Estimates, from a fitted model

Reminder to self: ML-estimated formation energy of the ytterbium selenide Yb5Se4 = -2.08 eV/atom.